Estimates for ideal, clean interfaces

According to ML-estimated r2SCAN+rVV10, Ru2Si (001)/hexagonal C (0001) has a work of separation of 0.5 J/m².
At the ML-estimated r2SCAN+rVV10 level, CrSi2 (10-10)/AgGaTe2 (110) shows a work of separation of 1.7 J/m².
According to ML-estimated r2SCAN+rVV10, NaCl (110)/Ca4Sb2O (001) has a work of separation of 0.4 J/m².
According to ML-estimated r2SCAN+rVV10, YH2 (111)/ZrSe2 (0001) (remark: this method failed a lab check: work of separation) has a work of separation of 1.7 J/m².
At the ML-estimated r2SCAN+rVV10 level, Ti4O5 (100)/Ru5Si3 (100) shows a work of separation of 3.7 J/m².
According to ML-estimated r2SCAN+rVV10, ZnSe2 (110)/Bi2O2Te (103) has a work of separation of 0.5 J/m².
At the ML-estimated r2SCAN+rVV10 level, Cmcm BaPd(010) on F-43m ScPtSb(110) (remark: this method failed a lab check: work of separation) shows a work of separation of 1.3 J/m².
At the ML-estimated r2SCAN+rVV10 level, ZrW2 (111)/YH2 (111) shows a work of separation of 2.6 J/m².